Predictions of a model fitted to DFT for materials that may not exist (not simulated directly)

When trigonal NbNi5B4N3 [P321] is calculated with ML-DFT-r2SCAN, the universal anisotropy index is 0.34. We ran ML-DFT-r2SCAN on Ba8IrAgAu2 [P2/m] and found that its universal anisotropy index is 0.57. We ran ML-DFT-r2SCAN on orthorhombic Rh3CuB2 [Ibam] and found that its universal anisotropy index is 1.06. When monoclinic La4AlClSe2 [P2/m] is calculated with ML-r²SCAN+rVV10, the universal anisotropy index is 1.97.